Properties predicted by machine learning (not first-principles results):

ML-r2SCAN+rVV10 run on 2L-Nb2O5 (remark: this method failed a lab check) finished: work of adhesion (W_ad) = 0.435 J m⁻²
ML-r2SCAN run on melt-quenched amorphous MoNiCoSi (atomic ratio Mo:Ni:Co:Si = 58:22:6:14) (remark: a learned potential made the glass; the modulus is about 15% above a fully relaxed glass's) finished: elastic modulus (E) = 180 GPa
an ML model of a dielectric-dependent hybrid + spin-orbit coupling run on β-In0.25Ga1.75O3/β-AlIn0.25Ga0.75O3 on β-Al0.25Ga1.75O3(001) (remark: this method failed a lab check) finished: CBO (β-AlIn0.25Ga0.75O3 − β-In0.25Ga1.75O3) = 0.71 eV
ML-HSE06 + spin-orbit coupling run on MgSSe (87.5% Se)/In0.0625Ga0.9375As0.0625P0.9375 interface on a (001) InP substrate (remark: this method failed a lab check) finished: CBO (In0.0625Ga0.9375As0.0625P0.9375 − MgS0.125Se0.875) = -0.64 eV
ML-r2SCAN run on SrCa2CdO4 [R-3m] finished: shear modulus = 63 GPa
ML-r2SCAN+rVV10 with HSE06 band edges run on Zn(0001) on NaF(001) finished: barrier height Φ_Bn = 3.72 eV
ML-HSE06 run on glassy GeAsSe (atomic ratio Ge:As:Se = 6:35:59) (remark: a learned potential made the glass) finished: predicted bandgap without tail states = 2.25 eV
ML-r2SCAN run on Cs3ReO4 [I-42m] finished: electron band mass = 2.31 mₑ